Estimated by a model fitted to DFT

formula & functional & remark & work of separation W_sep [J/m^2] \\
\hline
I4/mcm Zr2Ni(211) on Pm-3m ZrRu(100) & estimated r²SCAN+rVV10 & - & 4.79 \\
Ni3N (10-11) [P6_322]/HfSi2 (001) [Cmcm] & estimated r²SCAN+rVV10 & - & 4.45 \\
ZrS2 (0001) [P-3m1]/Li2ZrF6 (10-11) [P-31m] & estimated r²SCAN+rVV10 & - & 0.16 \\
Ta2C (0001) [P-3m1]/AuBr (001) [P4_2/ncm] & estimated r²SCAN+rVV10 & this method failed a lab check: work of separation & 1.82 \\
TiSe2 (0001) [P-3m1]/Pt (100) [Fm-3m] & estimated r²SCAN+rVV10 & - & 1.62 \\
C2/m TaAs2(20-1) on Pnma Sr2Sn(001) & estimated r²SCAN+rVV10 & this method failed a lab check: work of separation & 1.59 \\
HfS2 (0001) [P-3m1]/Cu2CdSiSe4 (110) [Pmn2_1] & estimated r²SCAN+rVV10 & - & 0.23 \\
NaCl (100) [Fm-3m]/CaO (100) [Fm-3m] & estimated r²SCAN+rVV10 & - & 0.34 \\
Nb5B6 (010) [Cmmm]/Y5Si3 (10-10) [P6_3/mcm] & estimated r²SCAN+rVV10 & - & 3.4 \\
Ti3Al (10-10) [P6_3/mmc]/BN (0001) [P6_3/mmc] & estimated r²SCAN+rVV10 & this method failed a lab check: work of separation & 0.67 \\
Cmcm Pd3S(110) on Pm-3m FeNi3(100) & estimated r²SCAN+rVV10 & - & 3.73 \\
ThRh3 (100) [Pm-3m]/InAs (100) [F-43m] & estimated r²SCAN+rVV10 & this method failed a lab check: work of separation & 3.9 \\
Ta3S2 (010) [Aem2]/MgF2 (100) [P4_2/mnm] & estimated r²SCAN+rVV10 & this method failed a lab check: work of separation & 0.52 \\
Tb (10-11) [P6_3/mmc]/ScB2 (10-11) [P6/mmm] & estimated r²SCAN+rVV10 & - & 2.69 \\
CuPd (110)/Co-terminated CoSi (111) & estimated r²SCAN+rVV10 & this method has passed no lab check, and failed one on pairs that react & 3.4 \\
ScF3 (110) [Pm-3m]/PbTiO3 (110) [Pm-3m] & estimated r²SCAN+rVV10 & - & 2.04 \\
Ca3BN3 (110) [P4/mmm]/Ge2ON2 (110) [Cmc2_1] & estimated r²SCAN+rVV10 & - & 2.03 \\
Pn-3m Cu2O(110) on I41/amd Mg2NF(001) & estimated r²SCAN+rVV10 & - & 1.79 \\
Ga (001) [Cmce]/CaTiO3 (010) [Pnma] & estimated r²SCAN+rVV10 & this method failed a lab check: work of separation & 0.82 \\
Ba (110)/zinc blende-type SiC (110) & estimated r²SCAN+rVV10 & this method failed its lab check & 2.03 \\
Au (110) [Fm-3m]/MgB7 (010) [Imma] & estimated r²SCAN+rVV10 & this method failed a lab check: work of separation & 3.21 \\
TiN (100) [Fm-3m]/Li2Se (110) [Fm-3m] & estimated r²SCAN+rVV10 & this method failed a lab check: work of separation & 0.68 \\
Mo (110)/YB-terminated YB2 (11−21) & estimated r²SCAN+rVV10 & this method has passed no lab check, and failed one on pairs that react & 4.27 \\
Pm-3n W(100) on Fd-3m Si(100) & estimated r²SCAN+rVV10 & this method failed a lab check: work of separation & 4.43 \\